Surrogate-model predictions

estimated HSE06 run on AlN (space group P63mc), Te_int carrying total charge +2, wurtzite finished: energy barrier for diffusion (excluding formation) = 1.76 eV